amorphous Si26As22Se52 by ML-r2SCAN+D3 (remark: a learned potential made the glass) -> ΔE_form -0.24 eV/atom
Fm-3m Li2O(111) on R3m NiS(02-21) by ML-r2SCAN+rVV10 (remark: this method failed a lab check) -> ideal work of separation 0.60 J/m^2
amorphous Te28Se72 by ML-HSE (remark: a learned potential made the glass) -> predicted E_g (without band tails) 1.61 eV
Ni3WO6 [R3] by ML-r2SCAN+U and HSE06 -> high-frequency dielectric constant 5.12
amorphous Si0.57B0.43O0.518N0.845 by ML-r²SCAN (remark: a learned potential made the glass) -> static dielectric constant 5.78
amorphous La78Zr22 oxynitride with 30% N by ML-r²SCAN (remark: a learned potential made the glass) -> static dielectric constant 27.6
Ca16Sn4Sb6Te18O9 [Ccce] by ML-HSE -> predicted band-gap energy 0.47 eV
amorphous 81.6SiO2·11.7Ga2O3·6.7ZrO2 by ML-r2SCAN+rVV10 (remark: a learned potential made the glass) -> per-atom formation energy -2.80 eV/atom
amorphous 67SiO2·13.6La2O3·19.3TiO2 by ML-r2SCAN with HSE06's shift (remark: a learned potential made the glass; this method failed a lab check) -> predicted Tauc band gap 4.64 eV
YInGe2 [P4/mmm] by ML-r²SCAN -> formation energy per atom -0.41 eV/atom
Ni2Fe2Ge2O9(01-12) surface [P-3c1] by ML-r2SCAN+U -> surface energy γ 1.29 J/m^2
Mg2ZnGdO6 [P21/c] by ML-r²SCAN -> predicted band-gap energy 0.00 eV
Mg3InAsTe3 [Pmn21] by ML-HSEsol -> high-frequency dielectric constant 6.13
BaSiTe3 [Pnma], neutral Ba vacancy, Ba-rich limit by ML-r²SCAN -> defect formation energy 5.59 eV
LaZrHf2B [P4/mmm] by ML-r²SCAN -> shear modulus μ 60 GPa
Mg2TaAg3As4 [P-42m] by ML-HSEsol (remark: without LO-TO splitting) -> highest-frequency Γ mode without LO–TO splitting 302 1/cm